Machine-learning estimates, not calculations

crystal; symmetry; case; method; binding energy at E_F = mid-gap [eV]
zinc-blende GaAs; F-43m; F_As substitutional defect immediately neighbouring an interstitial H atom; surrogate HSE06; 1.8